Surrogate-model predictions

Q: What does ML-predicted r2SCAN+rVV10 give for R-3m Pt2Te3(0001) on F-43m BAs(111)B (remark: this method failed a lab check: work of separation)?
A: The work of separation (WoS) is 0.4 J/m2.

Q: What does ML-predicted r2SCAN+rVV10 give for P6222 NbGe2(10-10) on P6422 TaSi2(10-10)?
A: The work of separation (WoS) is 4 J/m2.

Q: What does ML-predicted r2SCAN+rVV10 give for a SrTl (111)/FeNi3 (111) stack?
A: The work of separation (WoS) is 2.28 J/m2.

Q: What does ML-predicted r2SCAN+rVV10 give for a Ta2GaC (0001)/RbSmO2 (0001) stack (remark: this method failed a lab check: work of separation)?
A: The work of separation (WoS) is 0.47 J/m2.

Q: What does ML-predicted r2SCAN+rVV10 give for Pnma IrSi(011) on Cmcm Pd3S(001)?
A: The work of separation (WoS) is 2.68 J/m2.

Q: What does ML-predicted r2SCAN+rVV10 give for Pm-3m TmAu(100) on Pnma Sr3GeO(010) (remark: this method failed a lab check: work of separation)?
A: The work of separation (WoS) is 1.68 J/m2.

Q: What does ML-predicted r2SCAN+rVV10 give for a dicobalt silicide (101)/potassium tetrachloroplatinate (100) stack (remark: this method failed a lab check: work of separation)?
A: The work of separation (WoS) is 0.4 J/m2.

Task: estimate the ML-predicted r2SCAN+rVV10 result for Fm-3m Cu(110) on R-3m CsICl2(11-20) (remark: this method failed a lab check: work of separation).
Answer: work of separation (WoS) 1.47 J/m2

Task: estimate the ML-predicted r2SCAN+rVV10 result for a niobium digermanide (10-10)/NbAu2 (10-11) stack.
Answer: work of separation (WoS) 2.94 J/m2

Q: What does ML-predicted r2SCAN+rVV10 give for a silver (100)/SrCuAs (10-10) stack (remark: this method failed a lab check: work of separation)?
A: The work of separation (WoS) is 1.2 J/m2.

Q: What does ML-predicted r2SCAN+rVV10 give for a ruthenium (0001)/hexagonal niobium nitride (10-11) stack?
A: The work of separation (WoS) is 4.41 J/m2.

Task: estimate the ML-predicted r2SCAN+rVV10 result for a TiAlN2 (001) [rock salt (100)]/magnesium hydride (100) stack (remark: this method failed a lab check: work of separation).
Answer: work of separation (WoS) 2.03 J/m2

Q: What does ML-predicted r2SCAN+rVV10 give for a palladium diarsenide (110)/lanthanum lutetium oxide (100) stack (remark: this method failed a lab check: work of separation)?
A: The work of separation (WoS) is 1.13 J/m2.

Task: estimate the ML-predicted r2SCAN+rVV10 result for P-3m1 CaZn2P2(10-11) on Cc Cu2SiS3(010).
Answer: work of separation (WoS) 0.58 J/m2

Q: What does ML-predicted r2SCAN+rVV10 give for a Gd2BiO2 (101)/aluminum (100) stack?
A: The work of separation (WoS) is 1.07 J/m2.

Q: What does ML-predicted r2SCAN+rVV10 give for an iridium (110)/vanadium phosphide (10-10) stack?
A: The work of separation (WoS) is 4.32 J/m2.

Q: What does ML-predicted r2SCAN+rVV10 give for a CoPt (001)/gold(I) iodide (001) stack (remark: this method failed a lab check: work of separation)?
A: The work of separation (WoS) is 0.9 J/m2.

Task: estimate the ML-predicted r2SCAN+rVV10 result for an yttrium sesquicarbide (100)/yttrium monoselenide (100) stack.
Answer: work of separation (WoS) 1.34 J/m2

Task: estimate the ML-predicted r2SCAN+rVV10 result for a palladium diantimonide (100)/magnesium silicide (110) stack (remark: this method failed a lab check: work of separation).
Answer: work of separation (WoS) 1.23 J/m2

Q: What does ML-predicted r2SCAN+rVV10 give for an YGa2 (0001)/potassium tetrachloroplatinate (201) stack (remark: this method failed a lab check: work of separation)?
A: The work of separation (WoS) is 2.13 J/m2.

Task: estimate the ML-predicted r2SCAN+rVV10 result for a hexagonal carbon (0001)/cesium dichloroiodide (10-11) stack (remark: this method failed a lab check: work of separation).
Answer: work of separation (WoS) 0.25 J/m2

Q: What does ML-predicted r2SCAN+rVV10 give for a cobalt monosilicide (100)/potassium oxide (110) stack (remark: this method failed a lab check: work of separation)?
A: The work of separation (WoS) is 1.27 J/m2.

Task: estimate the ML-predicted r2SCAN+rVV10 result for an YGe (010)/hexagonal cobalt (0001) stack.
Answer: work of separation (WoS) 3.22 J/m2

Q: What does ML-predicted r2SCAN+rVV10 give for a LaZn (110)/nickel fluoride (110) stack (remark: this method failed a lab check: work of separation)?
A: The work of separation (WoS) is 0.93 J/m2.

Task: estimate the ML-predicted r2SCAN+rVV10 result for a divanadium carbide (110)/zinc-blende boron nitride (110) stack (remark: this method failed a lab check: work of separation).
Answer: work of separation (WoS) 3.32 J/m2

Task: estimate the ML-predicted r2SCAN+rVV10 result for a Mg2NF (001)/lead zirconate (001) stack.
Answer: work of separation (WoS) 2.59 J/m2

Q: What does ML-predicted r2SCAN+rVV10 give for P4/nmm TaMoN(001) on C2/m ZnV2O6(201) (remark: this method failed a lab check: work of separation)?
A: The work of separation (WoS) is 1.94 J/m2.

Task: estimate the ML-predicted r2SCAN+rVV10 result for a zirconium silicon selenide (001)/thallium (10-10) stack.
Answer: work of separation (WoS) 0.57 J/m2

Q: What does ML-predicted r2SCAN+rVV10 give for Pm-3m Ti3InN(111) on P63/mmc MoTe2(0001) (remark: this method failed a lab check: work of separation)?
A: The work of separation (WoS) is 1.24 J/m2.

Q: What does ML-predicted r2SCAN+rVV10 give for a Bi2Te2Se (0001)/Ba4Sb2O (001) stack?
A: The work of separation (WoS) is 0.44 J/m2.

Task: estimate the ML-predicted r2SCAN+rVV10 result for a LaPt2 (110)/LaCuO3 (10-14) stack.
Answer: work of separation (WoS) 3.94 J/m2

Task: estimate the ML-predicted r2SCAN+rVV10 result for a Nb2Se (001)/niobium (110) stack.
Answer: work of separation (WoS) 2.89 J/m2